crystal; space group; system; functional; remark; result
InAl4Sb5; Imm2; Ni substituting for In, at the chemical potential limit most favorable to the defect; ML-r²SCAN+rVV10 with HSE06 band edges; further charges may be stable; formation energy with Fermi level in mid gap 1.6 eV
SrTeC3; C2/m; -; ML-r²SCAN+rVV10; -; bulk modulus 59 GPa
TaNi3; P6/mmm; -; ML-DFT-r2SCAN; -; mean linear thermal expansion at 300 K 9 ppm/K
S2Se; P-3m1; -; ML-r²SCAN+rVV10; -; formation energy 0.2 eV per atom
Sc2CuSe; Cmcm; (010) surface; ML-r²SCAN+rVV10; -; work function 3.5 eV
YAl2C2; P-3m1; -; ML-DFT-r2SCAN; -; bulk modulus 157 GPa
BiRh2Te3; P21; -; ML-DFT-r2SCAN; -; formation energy -0.4 eV per atom
amorphous Cu63Si30Ca7 oxide; -; -; ML-r²SCAN+rVV10; a learned potential made the glass; formation energy -2.0 eV/atom
LiAsF6(122); P-1; from the bulk band edges; ML-DFT-r2SCAN; -; ionization energy 10.9 eV
film of Pd3Sn on InAlP2 (110); -; -; ML-r²SCAN with HSE06 band edges; this method failed a lab check; electron barrier 1.2 eV
EuSc2Br8; P-3m1; -; ML-DFT-HSE06; -; estimated band gap 2.3 eV
interface of β-Al1.5In0.25Ga0.25O3 with β-Al0.25In0.5Ga1.25O3, (010) orientation, at the in-plane lattice constant of β-In0.5Ga1.5O3; -; -; an ML model of a dielectric-dependent hybrid with spin–orbit coupling; this method failed a lab check; hole barrier from the first layer into the second -0.3 eV